# ML estimates for real and hypothetical materials (not first-principles results)

[ML-HSE06 + spin-orbit coupling] Hg0.6875Cd0.3125Te/CdSe heterojunction on Zn0.5Cd0.5Te(110) (remark: this method failed a lab check): barrier height for holes going from Hg0.6875Cd0.3125Te to CdSe = 1.07 eV